# Values estimated by a neural network for materials that may not exist (not first-principles results)

1. Sr7PdSn8F48 in Fm-3m, (331) surface, from the bulk band edges: ML-HSE valence band maximum below the vacuum level 9.4 eV
2. Cu2HgGeTe4 in I-4, no. 82, at 300 K: ML-r²SCAN+rVV10 isotopically pure κ_ph 2.3 W/(m K)
3. amorphous Al66B34 oxynitride with 81% N: ML-r²SCAN with HSE06's shift (remark: a learned potential made the glass; this method failed a lab check) estimated Tauc band gap 4.3 eV
4. a-Sn0.68In0.19Ge0.13O1.91: ML-r²SCAN+rVV10 (remark: a learned potential made the glass) mass density (ρ) 6.4 g/cc